Rough figures, taken from calculations and perturbed at random

approximate HSE06 hybrid DFT run on polar orthorhombic hafnia, vacancy-assisted diffusion of substitutional La on Hf sites, net charge -5 (remark: The r2SCAN search in 96 sites also met a path whose top is at only about 2.7 eV) finished: ΔEm for migration in the (0 1 0) plane = 3.13 eV
approximate HSE06 hybrid DFT run on Si (silicon), substitutional Sn complexed with the Fe interstitial finished: (0/1+) donor level above the valence band = 0.55 eV
approximate HSE06 hybrid DFT run on β-gallium(III) oxide (C2/m, No. 12), Cl at the O position complexed with Zr at the Ga position (remark: the host may rearrange around Cl_O–Zr_Ga(0); at or just beyond a band edge in HSE06) finished: (0/2+) transition level above the valence band = 4.27 eV
approximate r2SCAN meta-GGA run on α-quartz germania, Si interstitial migration, net charge +4 (remark: The lowest form's or the saddle's largest moves, in the smaller cell and then in HSE06, add up to over 0.8 Å, so HSE06's value is less sure) finished: energy barrier for migration along [0 0 1] = 1.84 eV
approximate HSE06 hybrid DFT run on theta-aluminum oxide, Hf at the Al position complexed with a missing Al atom finished: (0/1+) donor level above the valence band = 0.91 eV
approximate HSE06 hybrid DFT run on quartz (silicon dioxide) (P3221, No. 154), As at the Si position complexed with C at the O position (remark: As_Si–C_O can rearrange into a lower defect; the host may rearrange around As_Si–C_O(+2)) finished: complex binding energy (As_Si^{•} + C_O^{•} → (As_Si–C_O)^{••}, energy released on pairing) = 0.97 eV
approximate HSE06 hybrid DFT run on hexagonal lanthana (P-3m1, No. 164), Sr at the La position complexed with the H interstitial (remark: the host may rearrange around Sr_La–H_i(+1)) finished: complex binding energy (Sr_La^{×} + H_i^{•} → (Sr_La–H_i)^{•}, energy released on pairing) = 0.74 eV
approximate HSE06 hybrid DFT run on ordered Hf0.5Zr0.5O2 (Pc, No. 7), N at the O position complexed with W at the Hf position, atomically ordered alloy (remark: some electrons of N_O–W_Hf(-5) may be the host's own; N_O–W_Hf(-5) may not be converged; some electrons of W_Hf(-4) may be the host's own; a level of N_O–W_Hf may be missing) finished: complex binding energy (N_O′ + W_Hf′′′′ → (N_O–W_Hf)′′′′′, energy released on pairing) = -0.86 eV